Surrogate-model predictions

Q: What does ML-estimated r2SCAN+rVV10 give for Ag2BaSnS4(010)/RbHoS2(0001)?
A: The work of separation is 0.27 J/m².

Task: estimate the ML-estimated r2SCAN+rVV10 result for HoS(100)/CuAl2(101).
Answer: work of separation 1.44 J/m²